Estimated by a model fitted to DFT

When F-vacancy-assisted migration of F-site Se in F3Y (space group Pnma) (orthorhombic, q=0) is calculated with ML-estimated r2SCAN meta-GGA, the migration barrier is 1.38 eV.